Y$_{10}$BiTe$_3$ (yttrium bismuth telluride) (Pm, #6) was studied in ML-r2SCAN+rVV10, where its density equals 5.92 g/cm3.

Within ML-r²SCAN, Sm$_2$Sr$_3$Ge$_4$ (samarium strontium germanide) (P2$_1$/c, #14) (remark: 4f moments left out) is found to have a magnetization M of 0.001 μB per atom.